Surrogate-model predictions

ML-predicted HSE06 predicts that a vanadium interstitial defect neighboring a lithium interstitial defect in diamond cubic silicon (Fd3̄m, cubic) has a pairing energy for neutral pair from neutral constituents (isolated defects minus complex) of 0.65 eV.

ML-HSE06 predicts that substitutional rhenium on the aluminum sublattice beside a P_Al substitution in α-Al2O3 has a binding energy (positive if they attract) (P_Al(+2) + Re_Al(0) → P_Al–Re_Al(+2)) of 0.63 eV.

ML-HSE06 predicts that a nearest-neighbor pair of selenium replacing a nitrogen atom and a beryllium atom occupying an aluminum site in wurtzite AlN (P63mc) has a binding energy (positive if they attract) (Be_Al(0) + Se_N(+3) → Be_Al–Se_N(+3)) of 2.26 eV.

ML-estimated HSE06 predicts that a complex of substitutional Be on the Si sublattice and F substituting for O in α-quartz SiO2 has a binding energy (positive if they attract) (Be_Si(0) + F_O(+1) → Be_Si–F_O(+1)) of 1.67 eV.

ML-HSE06 predicts that the As_Zn-Sc_Zn complex in wurtzite ZnO (remark: shallow levels aren't counted) has a transition level above valence band (+4/+3) of 0.73 eV.

ML-predicted HSE06 predicts that an Ag_Sn substitution paired with Ga at a Sn site in rutile SnO2 (P42/mnm) has a neutral-state association energy of 0.96 eV.

ML-HSE06 predicts that Lu in place of one Mg atom next to interstitial F in periclase (MgO) (remark: shallow levels aren't counted) has a transition level above valence band (+2/+1) of 0.1 eV.

ML-estimated HSE06 gives Mn at a site normally held by Hf and the Y_Hf substitutional defect side by side in monoclinic HfO2 a binding energy (positive if they attract) (Mn_Hf(+1) + Y_Hf(-1) → Mn_Hf–Y_Hf(0)) of 0.43 eV.

ML-predicted r2SCAN predicts that vacancy-mediated Br_O (V_O partner) in charge state +3 in LiTaO3 (R3c) (rhombohedral) has a rate-limiting migration barrier of 2.16 eV.

ML-predicted HSE06 predicts that Ca migration by the vacancy mechanism in GeO2 (P42/mnm) (rutile, on Ge's site, paired with a vacancy of Ge, charge -6) has a hopping barrier for long-range diffusion of 2.49 eV.

ML-r2SCAN predicts that Re_Ga with a neighbouring V_Ga in the +1 charge state in GaN (wurtzite) has a migration barrier of 2.99 eV.

surrogate HSE06 gives the nearest-neighbour pair of an interstitial Be atom and P substituting for Si in zircon-type ZrSiO4 a binding energy (attraction positive) for P_Si(+1) + Be_i(0) → P_Si–Be_i(+1) of 1.05 eV.